1. cubic Li3CdIn13SnP16 (No. 216): ML-r2SCAN+rVV10 atomisation energy per atom including spin-orbit effects 3.31 eV per atom
2. LaAgZn2 (F-43m): ML-DFT (r2SCAN) atomisation energy per atom including spin-orbit effects 2.70 eV per atom
3. monoclinic strontium rhodium antimonide (SrRh2Sb2) (No. 12): ML-DFT (r2SCAN) atomisation energy per atom including spin-orbit effects 4.24 eV per atom
4. orthorhombic Ca-Pt-Mg compound Ca2Pt3Mg9 (No. 63): ML-DFT (r2SCAN) atomisation energy per atom including spin-orbit effects 3.05 eV per atom
5. tetragonal YSB4 (No. 139): ML-DFT (r2SCAN) atomisation energy per atom including spin-orbit effects 6.00 eV per atom
6. monoclinic ordered Tl4RuI1.5Br2.5 (No. 12): ML-r2SCAN+rVV10 atomisation energy per atom including spin-orbit effects 2.59 eV per atom
7. rhombohedral BaCe(BO3)2 (No. 167): ML-DFT (r2SCAN) atomisation energy per atom including spin-orbit effects 6.63 eV per atom
8. monoclinic copper niobium fluoride (CuNbF6) (No. 14): ML-DFT (r2SCAN) atomisation energy per atom including spin-orbit effects 4.80 eV per atom
9. TaCo2 (P6/mmm): ML-DFT (r2SCAN) atomisation energy per atom including spin-orbit effects 5.71 eV per atom
10. monoclinic barium silver indium oxide (BaAgInO3) (No. 11): ML-r2SCAN+rVV10 atomisation energy per atom including spin-orbit effects 4.51 eV per atom
11. rhombohedral NaSn4(PO4)3 (No. 161): ML-DFT (r2SCAN) atomisation energy per atom including spin-orbit effects 4.93 eV per atom
12. cubic Sr2YSiO6 (No. 225): ML-DFT (r2SCAN) atomisation energy per atom including spin-orbit effects 6.07 eV per atom
13. Fe4Sb2Pd19Se (P3221): ML-DFT (r2SCAN) atomisation energy per atom including spin-orbit effects 4.24 eV per atom
14. monoclinic calcium sodium scandium selenide (CaNaScSe3) (No. 12): ML-r2SCAN+rVV10 atomisation energy per atom including spin-orbit effects 4.54 eV per atom
15. cubic Hf-Ir-Ag compound Hf8IrAg2 (No. 217): ML-DFT (r2SCAN) atomisation energy per atom including spin-orbit effects 5.72 eV per atom
16. Rb2ZnHgF6 (I4/mmm): ML-DFT (r2SCAN) atomisation energy per atom including spin-orbit effects 3.36 eV per atom
17. Ru2SbTe3 (Pm): ML-DFT (r2SCAN) atomisation energy per atom including spin-orbit effects 3.78 eV per atom
18. orthorhombic Ba2BiSbS5 (No. 36): ML-r2SCAN+rVV10 atomisation energy per atom including spin-orbit effects 4.00 eV per atom
19. MgGa6Cu2 (P42/mnm): ML-DFT (r2SCAN) atomisation energy per atom including spin-orbit effects 2.92 eV per atom
20. orthorhombic C14H22N2Sn (No. 63): ML-r2SCAN+rVV10 atomisation energy per atom including spin-orbit effects 4.49 eV per atom
21. rhombohedral Ti-Co-Ga compound Ti3Co4Ga (No. 166): ML-DFT (r2SCAN) atomisation energy per atom including spin-orbit effects 4.88 eV per atom
22. tetragonal La-Mg-Zn compound LaMg4Zn2 (No. 139): ML-DFT (r2SCAN) atomisation energy per atom including spin-orbit effects 2.14 eV per atom
23. orthorhombic Ta-Ru-Ga compound TaRu4Ga3 (No. 71): ML-DFT (r2SCAN) atomisation energy per atom including spin-orbit effects 5.53 eV per atom
24. tetragonal scandium hafnium zirconium telluride (Sc2HfZrTe) (No. 123): ML-DFT (r2SCAN) atomisation energy per atom including spin-orbit effects 4.72 eV per atom